Task: estimate the ML-DFT-r2SCAN result for a Zr$_3$Si$_2$ contact to GaN(0001).
Answer: interface energy 0.04 J/m²